Task: estimate the ML-DD-r²SCANH with spin-orbit coupling result for the bismuth gallium selenide Bi3GaSe6 (space group Cmc21).
Answer: predicted band gap 1.13 eV

Q: What does ML-r2SCAN give for the (10-14) surface of LaZr2(PO4)3 (space group R-3c) (from the bulk band edges)?
A: The ionization potential is 5.04 eV.

Q: What does ML-r2SCAN give for Rb2ZrGeO5 (space group Cmcm)?
A: The K_0 is 80 GPa.

Task: estimate the ML-HSE06 result for chlorine substituting for oxygen (Cl_{O}) in C6H5CuN4O2S (space group P21/c) (remark: further charges may be stable).
Answer: (-/0) CTL above the VBM 0.75 eV